Predictions of a model fitted to DFT for real and hypothetical materials.

Compound	Space group	System	Functional	Heat of solution from its element [eV]
Ge	I4_1/amd	dilute Ir impurity	ML-DFT-r2SCAN	-0.15
Ta	Im-3m	dilute Mg impurity	ML-DFT-r2SCAN	1.17